| crystal | space group | theory | remark | result |
|---|---|---|---|---|
| CoAu2Cl8 | P21/c, monoclinic | ML-r²SCAN+U | without LO-TO splitting | top zone-centre optical mode 378 cm-1 |
| amorphous Ge61Sb22S17 | - | ML-r²SCAN+rVV10 | a learned potential made the glass | formation energy per atom 0.07 eV per atom |
| CrPbO4 | P-1 | ML-r²SCAN | - | clamped-ion dielectric permittivity ε(∞) 4.96 |
| film of rhombohedral ZnGeO3(0001) on rhombohedral MgTiO3(01-12), fit 2 | - | ML-r²SCAN+rVV10 | this method failed a lab check | interfacial work of separation 1.42 J m-2 |
| cubic SrS(100) on top of orthorhombic BaPdS2(110) | - | ML-r²SCAN+rVV10 with HSE06 band edges | - | VBO (SrS relative to BaPdS2) -0.78 eV |
| a-Al0.55Zn0.45 (ρ = 2.537 g/cm³) | - | ML-r²SCAN+rVV10 | a learned potential made the glass | formation energy per atom 0.11 eV per atom |
| non-crystalline Zr0.51Sb0.17Te0.05Se0.27 | - | ML-r²SCAN+rVV10 | a learned potential made the glass | formation energy per atom -0.90 eV per atom |
| amorphous Cu83Hf17 oxynitride with 56% N | - | ML-r²SCAN+rVV10 | a learned potential made the glass | formation energy per atom -0.78 eV per atom |